Estimates, from a fitted model

Columns: ML-estimated index of refraction; ML-estimated band gap energy [electron volts]; ML-estimated shear modulus G [GPa]; ML-estimated Debye temperature [K]; ML-estimated formation enthalpy [eV/atom]
manganese hydride MnH₄: 2.1 3.7 34.7 537 0.01
CaCo2V2O8: 2.1 1.8 41.1 440 -2.29
Be₄KSbO₇: 1.7 5.4 76 661 -2.64
NdH2SeO5F: 1.7 5.3 25.4 337 -1.96
H₂SeCl₆: 1.9 3.3 5.1 168 -0.42
MoCl₂S₂: 2.3 2.1 9.0 188 -0.76
Y2CuTe2Mo2O14: 2.0 2.6 33.6 340 -2.15
silver tungsten selenide Ag₆WSe₅: 3.1 0.9 13.4 146 -0.21
Tc₃CoSr₂O₁₁F₅: 1.9 2.0 22.1 294 -2.22
CeSiF₇: 1.4 5.4 29.3 362 -3.89
cesium sodium iron chloride Cs₃NaFeCl₆: 1.6 3.2 8.9 173 -1.96
Sr₃Ga₂S₁₂H₁₂: 2.0 3.7 13.6 274 -0.81
RuH₂CClO₃: 1.9 2.7 11.6 259 -0.92
Rb₃Na₃B₂F₁₂: 1.3 9.1 15.1 297 -3.16
magnesium calcium oxide Mg₀.₉Ca₀.₁O: 1.8 7.3 114 859 -3.11
RbPbF3: 1.6 4.7 13.5 196 -2.58
KCoBr₃.₉₅Cl₀.₀₅: 1.8 2.4 5.6 129 -1.10
AsI₅: 3.0 1.6 5.2 101 -0.06
barium tantalum fluoride BaTaF₇: 1.5 7.5 23.0 263 -3.75
Cs₂Sb₄O₇: 1.9 3.1 11.8 177 -1.62
Ca3SnF0.2H1.8: 3.2 1.0 27.6 342 -0.84
KAsIrO₅: 1.8 1.2 32.0 311 -1.44
K₅AgTe₀.₁₆S₃.₈₄Cl₂O₁₂: 1.6 4.2 10.4 237 -1.78
FeErSi₂O₇: 1.8 2.8 71 558 -3.03